tetragonal Hf<sub>5</sub>Zn<sub>15</sub>Cu<sub>4</sub>Ni<sub>12</sub>Pd<sub>4</sub> (P4/mmm)
functional: ML-r2SCAN
formation energy: -0.4 eV/atom

CoAl(110) on Ca-terminated CaSnO<sub>3</sub>(010) (orthorhombic perovskite structure)
functional: ML-r2SCAN+rVV10 with HSE06 band edges
electron barrier: 0.3 eV

amorphous As<sub>1</sub>S<sub>50</sub>Se<sub>4</sub>Sn<sub>45</sub>
functional: ML-r2SCAN+rVV10
remark: a learned potential made the glass
density: 4.5 g/cm³

Ccce AuSn4(001) on R-3m Bi2Se3(0001)
functional: ML-r2SCAN+rVV10
remark: this method failed a lab check
work of separation: 0.4 J/m²

tetragonal Ba<sub>2</sub>CaGa (P4/mmm)
functional: ML-r2SCAN
shear modulus: 11 GPa

Hg<sub>0.375</sub>Cd<sub>0.125</sub>Mg<sub>0.5</sub>Te/Hg<sub>x</sub>Mg<sub>1−x</sub>Te (x = 0.5625) interface, strained to CdTe (001)
functional: ML-HSE06 + spin-orbit coupling
remark: this method failed a lab check
electron barrier from the first layer into the second: -0.2 eV

Fm-3m LiH(100)/C2/m MnPS<sub>3</sub>(001) interface
functional: ML-r2SCAN+rVV10 with HSE06 band edges
valence offset (film less substrate): 1.7 eV

amorphous As49Ga47Y4 oxynitride with 20% N
functional: ML-r2SCAN
remark: a learned potential made the glass
estimated gap with tail states: 2.7 eV

Sc3As2Se (Immm)
functional: ML-r2SCAN
plasma frequency: 4.1 eV

chalcopyrite MgGeP<sub>2</sub>, Cr<sub>Mg</sub> center
functional: ML-r2SCAN with HSE06 band edges
remark: further charges may be stable
transition level above valence band (0/-1): 1.6 eV

I41/amd MoB(001) on I-4 ZnGa2Se4(100)
functional: ML-r2SCAN+rVV10 with HSE06 band edges
remark: this method failed a lab check
electron barrier: 1.2 eV

trigonal Cr<sub>3</sub>TeSn<sub>2</sub> (P-3m1)
functional: ML-r2SCAN+D4
shear modulus: 26 GPa

Cr<sub>3</sub>Ga contact to SiGe(110)
functional: ML-r2SCAN
interface energy: 1.3 J/m²

tetragonal YScRu<sub>2</sub>Sb<sub>2</sub> (P-4m2)
functional: ML-r2SCAN
estimated band gap: 0.0 eV

tetragonal GdCu<sub>2</sub>Si<sub>2</sub> (I4/mmm), (110) face
functional: ML-r2SCAN
work function: 4.0 eV

monoclinic Ti<sub>5</sub>O<sub>2</sub>C<sub>5</sub> (C2/m)
functional: ML-r2SCAN
plasma energy in r2SCAN: 2.8 eV

V<sub>2</sub>C contact to GaN(000-1)
functional: ML-r2SCAN with HSE06 band edges
remark: this method failed a lab check
electron barrier: 0.7 eV

amorphous Te69Mg27Si4 oxide
functional: ML-r2SCAN+rVV10
remark: a learned potential made the glass
Young's modulus: 52 GPa

monolayer MoS2 on TiSe2
functional: ML-r2SCAN+rVV10
unrelaxed work of separation: 0.3 J/m²

Hf3InC2 (Immm), (010) surface
functional: ML-RPBE
adsorption energy of S by RPBE: -2.7 eV

monolayer SnO on VTe2
functional: ML-r2SCAN+rVV10 with HSE06 band edges
remark: this method failed a lab check
electron barrier: 2.5 eV

tetragonal Y<sub>2</sub>MnCo<sub>5</sub>B<sub>2</sub> (P4/mbm)
functional: ML-r2SCAN
shear modulus: 85 GPa

film of Im-3m Li(110) on Pca2<sub>1</sub> CoAsS(010)
functional: ML-r2SCAN+rVV10 with HSE06 band edges
remark: this method failed a lab check
electron barrier: 0.8 eV

orthorhombic Bi<sub>2</sub>WO<sub>6</sub> (Pca2<sub>1</sub>), W<sub>Bi</sub> center, Δμ at the growth limit of lowest defect ΔH<sub>f</sub>
functional: ML-r2SCAN with HSE06 band edges
remark: further charges may be stable
formation energy with Fermi level in mid gap: -0.4 eV